Values estimated by a neural network for possibly hypothetical materials (not calculations).

crystal; space group; case; theory; remark; result
(12-32) As8AuMg31P24 surface; #160; -; ML-DFT (r2SCAN); -; γ_surf 0.73 J/m^2
amorphous SiO2/HfO2 stack with an oxide layer whose cations are 75% phosphorus and 25% polonium; -; -; ML-DFT (r2SCAN); "a learned potential made the glass; this method failed a lab check; the HfO2 is largely crystalline"; shift in threshold voltage -1.000 V
Al2K9N33W6; #2; at a temperature of 300 K; ML-DFT (r2SCAN); -; isotopically pure lattice thermal conductivity 0.84 W/m·K
BSb2Ti6; #189; -; ML-DFT (r2SCAN); -; electron-phonon resistivity at 300 K 48 μΩ·cm
RbTbS2(10-14) (R-3m) on top of BiVO4(010) (C2/c); -; -; ML-r2SCAN+rVV10 with HSE06 band edges; 4f levels left out; VBO (RbTbS2 relative to BiVO4) 1.67 eV
Ge38Se31Nb18Sb13 glass; -; -; ML-r2SCAN+rVV10; a learned potential made the glass; volumetric mass density 5.43 g/cc
Ba6Ge3O10(O2)2; C2/c; -; ML-r2SCAN+rVV10; -; bulk modulus B_0 74 GPa
TlCl(110) (Pm-3m) on a BaMg2As2(10-11) (P-3m1) substrate; -; -; ML-r2SCAN+rVV10; this method failed a lab check; interfacial work of separation 0.59 J/m^2